These calculated values have been blurred a little, so none is exact.

With exchange and correlation described by approximate dielectric-dependent hybrid + SOC, the valence band offset ΔE_v (positive if lower in β-Al0.25Ga1.75O3) for β-Al0.75Ga1.25O3/β-Al0.25Ga1.75O3 on β-Ga2O3(−201) (remark: this method failed a lab check: barrier for holes) is 0.02 eV.
We consider interstitial iron diffusion in zincblende AlAs (singly positive, unpaired electrons: 3), for which the approximate DFT-r2SCAN barrier to long-range migration in three dimensions is about 0.24 eV.
The metastable (-4/-5) level's depth below the conduction band minimum obtained with approximate DFT-HSE06 for an oxygen–hafnium divacancy (V_O–V_Hf) in ordered Hf0.5Zr0.5O2 (Pc, chemically ordered alloy) (remark: v_Hf–v_O(-4) may not be converged) is about 0.15 eV.
The approximate DFT-HSE06 prediction for the barrier to long-range migration in three dimensions of interstitial silicon diffusion in bixbyite In2O3 (net charge +4) is 2.08 eV.
In this work, the energy change on moving from the main interface site to an interstitial site in the interior of Si0.75Ge0.25 for Br as an interstitial at the interface of Si0.75Ge0.25 on Si(110) (1.19×10¹⁴ per cm²) (remark: another sort of site lies lower; the alloy is an ordered stand-in) at the approximate DFT-HSE06 level is about 0.0 eV.
We consider interstitial silicon diffusion in zincblende ZnS (net charge 0) (remark: At the highest saddle the closed shell isn't the lowest electronic state), for which the approximate DFT-HSE06 barrier to long-range migration in three dimensions is 1.02 eV.
The approximate HSE06 + SOC result for the conduction band offset ΔE_c (positive if lower in Al0.9375Ga0.0625N) of an AlxGa1−xN (x = 0.9375)/AlxGa1−xN (x = 0.375) heterostructure, coherently strained to (0001)-oriented Al0.375Ga0.625N is -0.86 eV.
For interstitial calcium diffusion in α-quartz SiO2 (doubly positive), the [0 0 1] migration barrier at the approximate DFT-r2SCAN level of theory is about 0.11 eV.
According to approximate DFT-HSE06, the metastable (-1/-2) level relative to the valence band maximum for Si on Al's site next to interstitial N in wurtzite AlN (P63mc) (remark: the host may rearrange around Si_Al–N_i(-2)) equals about 3.5 eV.
Using approximate DFT-r2SCAN, we find that the (+1/0) level relative to the valence band maximum for a hafnium–hafnium defect pair (Hf_Al–Hf_Al) in α-Al2O3 (R-3c) is 5.17 eV.
Note on Sc on Zr's site next to Sc on Zr's site in monoclinic ZrO2 (P21/c): minimum computed energy of the pair at 4.56 Å relative to the pair at its shortest separation (total charge -2) with approximate DFT-r2SCAN is -0.12 eV.
Approximate r²SCAN with HSE06 band edges predicts the n-type Schottky barrier height for Ga2AsSb(110) contacted by TaAl3 (remark: this method failed its lab check) to be about -0.07 eV.
For a system consisting of a hydrogen–germanium defect pair (H_i–Ge_Si) in alpha-quartz SiO2 (P3_221), the approximate PBE0 (+1/-1) level relative to the valence band maximum is 5.2 eV.
For C on O's site next to Ti on Zr's site in monoclinic ZrO2 (P21/c) (remark: the host may rearrange around C_O–Ti_Zr(+6); C_O–Ti_Zr(+6) may not be converged), the (+6/+4) level relative to the valence band maximum expected from approximate PBE0 is about 2.84 eV.
Based on approximate DFT-HSE06, the binding energy for Lu_Hf× + Mg_Hf• ⇌ (Lu_Hf–Mg_Hf)• (positive means attraction) for Lu on Hf's site next to Mg on Hf's site in monoclinic HfO2 (P21/c) (remark: the host may rearrange around Lu_Hf–Mg_Hf(+1); the host may rearrange around Mg_Hf(+1)) is estimated at 0.54 eV.
Property: valence band offset ΔE_v (positive if lower in ZrNCl); system: the 2D heterostructure ZrNCl/PbI2 (remark: this method failed a lab check: barrier for holes); approximate r²SCAN+rVV10 with HSE06 band edges value: about 0.45 eV.
For a hydrogen–hydrogen defect pair (H_i–H_i) in c-BN, the binding energy for H_i• + H_i• ⇌ (H_i–H_i)•• (positive means attraction) at the approximate DFT-HSE06 level of theory is about -0.79 eV.
